Surrogate-model predictions

Formula	Theory	Remark	Interfacial work of separation [J/m^2]
Sr₂Ru₃O₁₀(100)/PtF₄(100) interface	estimated r2SCAN+rVV10	this method failed a lab check: work of separation	0.95
Pm-3m TiTc(100) on P-3m1 Tm2O2S(01-11)	estimated r2SCAN+rVV10	this method failed a lab check: work of separation	2.23
Ni(111)/BaHCl(001) interface	estimated r2SCAN+rVV10	this method failed a lab check: work of separation	0.57
C2/m Ni3Sn4(100) on Cmcm LaRh(010)	estimated r2SCAN+rVV10	-	2.22
Be(0001)/AlSb(100) interface	estimated r2SCAN+rVV10	this method failed a lab check: work of separation	1.2
YPtSb(110)/K₂PtCl₆(100) interface	estimated r2SCAN+rVV10	-	0.99
BaHCl(001)/LiBr(100) interface	estimated r2SCAN+rVV10	-	0.22
cubic HfO₂(110)/Bi₁₂SiO₂₀(110) interface	estimated r2SCAN+rVV10	-	1.56
Pd(110)/CuInS₂(110) interface	estimated r2SCAN+rVV10	this method failed a lab check: work of separation	2.27
Cu(111) on a C-terminated Ti₃AlC(111) substrate	estimated r2SCAN+rVV10	this method has passed no lab check, and failed one on pairs that react	3.35
Li₂ZrF₆(101̄0)/HgCdTe₂(100) [zincblende (110)] interface	estimated r2SCAN+rVV10	-	0.21
TiSe(101̄0)/LaCuO₃(011̄2) interface	estimated r2SCAN+rVV10	-	3.77